a-Al36.1Ba4.9O59
functional: ML-r²SCAN with HSE06's shift
remark: a learned potential made the glass; this method failed a lab check
predicted Tauc gap: 5.65 eV